formula, functional, remark, n-type barrier height [eV]
Pb(100)/1L-ZrNCl junction, ML-r²SCAN+rVV10 with HSE06 band edges, this method failed a lab check, 0.17
NbN(100)/1L-GeSe junction, ML-r²SCAN+rVV10 with HSE06 band edges, this method failed a lab check, 0.46